Calculated results with some random noise added

formula & space group & case & functional & remark & rate-limiting migration barrier (in all three dimensions) [eV] \\
\hline
MgO & Fm-3m & diffusing Ti interstitials in the +2 charge state, rock-salt, unpaired electrons: 2 & approximate r2SCAN & In r2SCAN a form with the displaced host atom further from the guest, or the host further rearranged, lies up to 0.2 eV below the lowest compact form & 1.05 \\